Neural-network predictions for possibly hypothetical materials (not first-principles results):

At the ML-r2SCAN meta-GGA level, Sr6Au3BrCl2O6 in Cc shows a hole effective mass m_h* of 9.7 m_0.
According to ML-r2SCAN meta-GGA, trigonal BaSr2Te3 in P-3m1, trigonal has a hole effective mass m_h* of 0.65 m_0.
At the ML-r2SCAN+rVV10 level, YMgScSe4 in Imma shows a hole effective mass m_h* of 0.79 m_0.
At the ML-r2SCAN meta-GGA level, K2TiSb2S6 in C2/m shows a hole effective mass m_h* of 0.39 m_0.
According to ML-r2SCAN+rVV10, hexagonal LiGa2SbSe2 in P6_3mc, hexagonal has a hole effective mass m_h* of 0.49 m_0.
At the ML-r2SCAN meta-GGA level, orthorhombic SmMg5Fe3H23 in Cmce, orthorhombic shows a hole effective mass m_h* of 8.1 m_0.
According to ML-r2SCAN+U, triclinic Ta3Cu6Ni6MoO24 in P1, triclinic has a hole effective mass m_h* of 5.5 m_0.
According to ML-r2SCAN meta-GGA, Mn3VOS3 in R3m has a hole effective mass m_h* of 4.4 m_0.
At the ML-r2SCAN+rVV10 level, orthorhombic Cs2Ce2S5 in Cmce, orthorhombic shows a hole effective mass m_h* of 1.69 m_0.
According to ML-r2SCAN+U+rVV10, trigonal NiSnBr6 in P-31c, trigonal has a hole effective mass m_h* of 4.3 m_0.
At the ML-r2SCAN+rVV10 level, C6H9BrN4O in P-1 shows a hole effective mass m_h* of 7.2 m_0.
At the ML-r2SCAN+rVV10 level, C10H10N4S in P-1 shows a hole effective mass m_h* of 7.6 m_0.
According to ML-r2SCAN+rVV10, C13H17N3O in Cc has a hole effective mass m_h* of 11.6 m_0.
According to ML-r2SCAN meta-GGA, rhombohedral ZrWMoO8 (zirconium tungsten molybdate) in R3, rhombohedral has a hole effective mass m_h* of 6.3 m_0.
At the ML-r2SCAN meta-GGA level, orthorhombic Li2BaPH in Cmcm, orthorhombic shows a hole effective mass m_h* of 0.62 m_0.
According to ML-r2SCAN meta-GGA, monoclinic NaBa2B5O10 in P2_1/m, monoclinic has a hole effective mass m_h* of 6.6 m_0.